Estimated by a model fitted to DFT

## m-HfO2, substitutional Zr on the Hf sublattice beside a Cu atom occupying a Hf site
ML-HSE06 results
energy lowering upon pairing, Cu_Hf(0) + Zr_Hf(0) → Cu_Hf–Zr_Hf(0): 0.09 eV

## c-In2O3, W replacing an In atom beside Mo substituting for In
ML-estimated HSE06 results
binding energy for all-neutral constituents: -0.29 eV

## rock-salt MgO, Be on Mg's site next to N on O's site
estimated HSE06 results
binding energy at E_F = the conduction band's bottom: 0.41 eV

## monoclinic Ga2O3, In_Ga-Mo_Ga complex
surrogate HSE06 results
association energy for In_Ga(0) + Mo_Ga(0) → In_Ga–Mo_Ga(0): 0 eV

## diamond-cubic Ge, O occupying one Ge site adjacent to Al on the Ge sublattice
surrogate HSE06 results
binding energy, neutral complex from neutral partners: 1.75 eV

## HfZrO4 (space group Pc), complex of a Br atom occupying an O site and a Ga_O substitution, an ordered alloy
ML-predicted HSE06 results
binding energy, neutral complex from neutral partners: 2.78 eV

## c-Si, extra Li atom between lattice sites immediately neighbouring substitutional Bi on the Si site
ML-HSE06 results
binding energy for Bi_Si(0) + Li_i(+1) + e⁻ → Bi_Si–Li_i(0): 0.18 eV

## 4H-SiC, cobalt in place of one carbon atom paired with indium substituting for carbon
surrogate HSE06 results
charge-conserving binding energy for Co_C(0) + In_C(-1) → Co_C–In_C(-1): 0.55 eV

## monoclinic ZrO2, Sc at a site normally held by Zr adjacent to Na at an interstitial site
ML-HSE06 results
energy released by the reaction Sc_Zr(-1) + Na_i(+1) → Sc_Zr–Na_i(0): 0.48 eV

## zinc-blende BAs, phosphorus substituting for arsenic paired with silicon substituting for arsenic
surrogate HSE06 results
binding energy associated with P_As(0) + Si_As(-1) → P_As–Si_As(-1): -0.05 eV

## anatase TiO2 (space group I41/amd), As occupying one Ti site and one F atom in place of a host O atom side by side
ML-estimated HSE06 results
binding energy (positive if they attract) (Fermi level at the conduction band's bottom): 0.3 eV

## cubic C (carbon) (space group No. 227), pair made of a substitutional Te atom and vanadium in an interstitial position
ML-DFT-HSE06 results
E_bind for (Te_C-vanadium_i)^{×} formed from Te_C^{×} + vanadium_i^{×} (energy released on pairing): 2.84 eV

## 2H-MoS2 (space group P63/mmc), As-on-S substitution adjacent to Ti substituting for Mo
ML-HSE06 results
neutral complex dissociation energy: 0.43 eV

## hexagonal La2O3, 1NN complex of one S atom in place of a host O atom with the Ca-on-La substitution
ML-estimated HSE06 results
energy released by the reaction Ca_La(-1) + S_O(+2) → Ca_La–S_O(+1): 0.81 eV

## θ-Al2O3, complex of lithium in place of one aluminum atom and substitutional scandium on the aluminum sublattice
estimated HSE06 results
equilibrium binding energy at the valence band's top: 0.15 eV

## B4 ZnO, Cu_i defect with F substituting for O as its nearest neighbour
ML-HSE06 results
binding energy (positive if they attract) (F_O(+1) + Cu_i(+1) + 2 e⁻ → F_O–Cu_i(0)): -0.36 eV

## rutile SnO2, C on Sn's site next to interstitial Na
estimated HSE06 results
association energy for C_Sn(+1) + Na_i(+1) → C_Sn–Na_i(+2): 0.5 eV

## h-BN (space group P63/mmc), In_B-Ti_B pair
ML-HSE06 results
binding energy of the -2 complex: 0.67 eV

## wurtzite GaN (space group P63mc), S on N's site next to Y on Ga's site
ML-estimated HSE06 results
binding energy (positive if they attract) (between neutral defects): -0.15 eV

## quartz (SiO2) (space group P3221), As_Si-Fe_Si complex
estimated HSE06 results
binding energy evaluated at the valence band's top: -0.69 eV

## HfSiO4 (space group I41/amd), P-on-Si substitution adjacent to substitutional Ge on the Si site
ML-estimated HSE06 results
pair binding energy for a Fermi level at the valence band's top: -0.28 eV

## wurtzite BeO (space group P63mc), Ge on Be's site next to interstitial Li
surrogate HSE06 results
neutral complex dissociation energy: 1.8 eV

## rhombohedral LaAlO3 (space group R-3c), B in place of one Al atom next to a V_Al vacancy
ML-predicted HSE06 results
complex binding energy, B_Al(0) + v_Al(0) → B_Al–v_Al(0): 0.53 eV